1. ZnGeP₂(100) (I-42d)/HfGeTe₄(010) (Cmc2₁) interface, lattice match 2: ML-r²SCAN+rVV10 with HSE06 band edges valence offset (film less substrate) -0.5 eV
2. Cd(0001) coating on WO₂(111) (tugarinovite type): ML-r²SCAN+rVV10 (remark: this method failed a lab check) work of separation 0.9 J/m²
3. ZnSe/GaSb interface, (110) orientation, at the in-plane lattice constant of Ge: ML-HSE06 + SOC (remark: this method failed a lab check) hole barrier from the first layer into the second -2.1 eV
4. monolayer ZrNCl on IrTe2: ML-r²SCAN+rVV10 with HSE06 band edges (remark: this method failed a lab check) electron barrier 0.5 eV
5. BaTm2ZnO5 [P-1], at 300 K: ML-DFT (r2SCAN) isotopically pure lattice thermal conductivity 4 W/(m K)
6. Pb₂Zn₂K₃Rb [Pm, monoclinic]: ML-DFT (r2SCAN) bulk modulus 13 GPa
7. amorphous Co51Hf22Ta17Ti10 oxide: ML-DFT (r2SCAN) (remark: a learned potential made the glass) static dielectric constant 18
8. Hf₄(SO₄)₂·3H₂O [Fdd2, orthorhombic]: ML-DFT (r2SCAN) formation energy -2.3 eV per atom
9. TlNi₂ [Pnma, orthorhombic]: ML-r²SCAN, quasi-harmonic to first order mean linear thermal expansion at 300 K by r2SCAN 18 10⁻⁶/K
10. Zn₂Cu₂₁Pt₁₂Y [R-3, rhombohedral]: ML-DFT (r2SCAN) shear modulus 51 GPa
11. In₀.₂₅Ga₀.₇₅As₀.₂₅Sb₀.₇₅/GaPSb (Sb content 81.25%) interface, (001) orientation, at the in-plane lattice constant of In₀.₁₈₇₅Al₀.₈₁₂₅Sb: ML-HSE06 + SOC (remark: this method failed a lab check) hole barrier from the first layer into the second -0.1 eV
12. a-(MgO)₀.₉₀₁(Y₂O₃)₀.₀₉₉: ML-r²SCAN+rVV10 (remark: a learned potential made the glass) formation energy -3.0 eV/atom
13. WZnLa₆O₁₃ [I-42m, tetragonal]: ML-r²SCAN, quasi-harmonic to first order mean linear thermal expansion at 300 K by r2SCAN 9 10⁻⁶/K
14. CrOF homobilayer: ML-r²SCAN+rVV10 (remark: this method failed a lab check) work of separation 0.35 J/m²
15. Ta₂ZrC₂ [I4/mmm, tetragonal]: ML-DFT (r2SCAN) phonon-limited resistivity at 300 K 15 μΩ cm
16. a-SiO₂/a-HfO₂ interface with Ba–Sc oxide interlayer (cation ratio 50:50): ML-DFT (r2SCAN) (remark: a learned potential made the glass; this method failed a lab check; the HfO2 is largely crystalline) threshold shift -0.87 V
17. HfS₂ monolayer on a Mg(10-10) electrode: ML-r²SCAN+rVV10 unrelaxed work of separation 0.8 J/m²
18. P6/mmm ZrB2(11-20) on 4H SiC(0001)A: ML-r²SCAN+rVV10 with HSE06 band edges (remark: this method failed a lab check) electron barrier 1.4 eV
19. SnSe₂ monolayer on a V(110) electrode: ML-r²SCAN+rVV10 unrelaxed work of separation 6.9 J/m²
20. GaInY₄F₁₈ [P-1, triclinic]: ML-DFT (r2SCAN) predicted band gap 6.3 eV
21. a-Ga₃₅B₂₉Te₃₆: ML-r²SCAN with HSE06's shift (remark: a learned potential made the glass; this method failed a lab check) predicted Tauc gap 1.1 eV
22. a-(ZnO)₀.₄₁₉(SnO₂)₀.₂₈₃(SiO₂)₀.₂₅₁(In₂O₃)₀.₀₄₇: ML-r²SCAN+rVV10 (remark: a learned potential made the glass) density 5.2 g/cm³
23. Al₄ScCa [F-43m, cubic]: ML-DFT (r2SCAN) plasma frequency 4.5 eV
24. solid solution of scandium in copper at a temperature of 800 K: ML-DFT (r2SCAN) free energy of segregation to grain boundaries -0.8 eV
25. Ni₁₃Cr₃ [Amm2, orthorhombic]: ML-DFT (r2SCAN) phonon-limited resistivity at 300 K 34 μΩ cm
26. MgHfB₂O₆ [R-3, rhombohedral], evaluated at temperature T = 300 K: ML-DFT (r2SCAN) isotopically pure lattice thermal conductivity 10 W/(m K)
27. SnZnAsP [P-1, triclinic], Zn vacancy migration, ion charge: 2, path: the easiest: ML-r²SCAN+rVV10 on a learned potential's paths migration barrier 1.5 eV
28. tricalcium tungstate [R-3, rhombohedral], interstitial H atom: ML-DD-RSH-CAM (remark: further charges may be stable) transition level above valence band (0/-1) 5.7 eV
29. a-Sc₀.₅₅Y₀.₃₃La₀.₁₂O₀.₉₆₅N₀.₃₅₇: an ML model of a learned potential density 4.6 g/cm³
30. titanium dioxide [Pbcn, orthorhombic], substitutional Zn on the Ti site: ML-hybrid DFT (HSE06) (remark: further charges may be stable) transition level above valence band (0/-1) 0.7 eV
31. Hf₂Ca₃Sr₃Ge₂O₁₄ [P-1, triclinic]: ML-DFT (r2SCAN) formation energy -3.1 eV per atom
32. molybdenum, dilute limit of Hf doping: ML-DFT (r2SCAN) heat of solution from its element -0.5 eV